Surrogate-model predictions for materials that may not exist:

Formula & Theory & Remark & Effective work function (EWF) [eV] \\
\hline
largely disordered Ir$_3$Al deposited on Al$_2$O$_3$ & ML-r2SCAN & a learned potential made the glass; this method failed a lab check & 4.8 \\
Nb$_3$Pd deposited on Al$_2$O$_3$ & ML-r2SCAN & a learned potential made the glass; this method failed a lab check & 4.0 \\
Cu$_3$Hf deposited on ZrO$_2$ & ML-r2SCAN & a learned potential made the glass; this method failed a lab check & 3.9 \\
Nb$_3$Al deposited on HfO$_2$ & ML-r2SCAN & a learned potential made the glass; this method failed a lab check & 3.7 \\
crystalline Nb$_3$Ca deposited on HfO$_2$, with 7 interfacial O atoms per nm² & ML-r2SCAN & a learned potential made the glass; this method failed a lab check & 3.4 \\
crystalline Ni$_3$Al deposited on ZrO$_2$, with 7 interfacial O atoms per nm² & ML-r2SCAN & a learned potential made the glass; this method failed a lab check & 4.9 \\
Cd$_3$Os deposited on ZrO$_2$ & ML-r2SCAN & a learned potential made the glass; this method failed a lab check & 3.9 \\
LaTi deposited on SiO$_2$ & ML-r2SCAN & a learned potential made the glass; this method failed a lab check & 3.1 \\
Y$_3$Zn deposited on Al$_2$O$_3$ & ML-r2SCAN & a learned potential made the glass; this method failed a lab check & 3.4 \\
crystalline AlW on amorphous HfSiO4 & ML-r2SCAN & a learned potential made the glass; this method failed a lab check & 4.1 \\
crystalline NbAlC$_2$ deposited on HfSiO$_4$, with 7 interfacial O atoms per nm² & ML-r2SCAN & a learned potential made the glass; this method failed a lab check & 4.3 \\
Tc$_3$Ta deposited on HfO$_2$ & ML-r2SCAN & a learned potential made the glass; this method failed a lab check & 4.0 \\
Nb$_3$Lu deposited on HfO$_2$ & ML-r2SCAN & a learned potential made the glass; this method failed a lab check & 3.4 \\
largely disordered RuSc on amorphous Al2O3 & ML-r2SCAN & a learned potential made the glass; this method failed a lab check & 3.6 \\
NiV on amorphous HfSiO4 & ML-r2SCAN & a learned potential made the glass; this method failed a lab check & 4.3 \\
Al$_3$Fe deposited on ZrO$_2$ & ML-r2SCAN & a learned potential made the glass; this method failed a lab check & 3.6 \\
W$_3$Cd deposited on ZrO$_2$ & ML-r2SCAN & a learned potential made the glass; this method failed a lab check & 4.0 \\
crystalline HfVN$_2$ deposited on ZrO$_2$ & ML-r2SCAN & a learned potential made the glass; this method failed a lab check & 3.5 \\
crystalline AuRu deposited on ZrO$_2$ & ML-r2SCAN & a learned potential made the glass; this method failed a lab check & 4.8 \\
MgPt deposited on ZrO$_2$ & ML-r2SCAN & a learned potential made the glass; this method failed a lab check & 3.9 \\
Fe$_3$Ca deposited on Al$_2$O$_3$ & ML-r2SCAN & a learned potential made the glass; this method failed a lab check & 3.3 \\
BaY deposited on HfO$_2$, with 7 interfacial O atoms per nm² & ML-r2SCAN & a learned potential made the glass; this method failed a lab check & 3.3 \\
GaIr on amorphous ZrO2 & ML-r2SCAN & a learned potential made the glass; this method failed a lab check & 4.2 \\
ScTa deposited on HfO$_2$, with 4.5 interfacial O atoms per nm² & ML-r2SCAN & a learned potential made the glass; this method failed a lab check & 3.4 \\
Au$_3$Tl deposited on Al$_2$O$_3$ & ML-r2SCAN & a learned potential made the glass; this method failed a lab check & 4.3 \\
PtY deposited on Al$_2$O$_3$, with 7 interfacial O atoms per nm² & ML-r2SCAN & a learned potential made the glass; this method failed a lab check & 4.0 \\
crystalline TaRe deposited on HfO$_2$, with 4.5 interfacial O atoms per nm² & ML-r2SCAN & a learned potential made the glass; this method failed a lab check & 4.1 \\
OsPd on amorphous HfSiO4 & ML-r2SCAN & a learned potential made the glass; this method failed a lab check & 4.8 \\
crystalline Zr3TiN4 on amorphous HfSiO4 & ML-r2SCAN & a learned potential made the glass; this method failed a lab check & 3.7 \\
LaPt deposited on Al$_2$O$_3$ & ML-r2SCAN & a learned potential made the glass; this method failed a lab check & 3.4 \\
Ba3In on amorphous ZrO2 with 7 O/nm² between them & ML-r2SCAN & a learned potential made the glass; this method failed a lab check & 3.6 \\
Mg3Ba on amorphous SiO2 & ML-r2SCAN & a learned potential made the glass; this method failed a lab check & 2.9 \\